Formula; Functional; Remark; per-atom formation energy [eV per atom]
glassy La–Y–Si–P (35 at.% La, 12 at.% Y, 25 at.% Si and 28 at.% P); ML-r²SCAN; a learned potential made the glass; -1.0
glassy Ta₀.₅Hf₀.₃₉Pb₀.₁₁Ox; ML-r2SCAN+rVV10; a learned potential made the glass; -3.2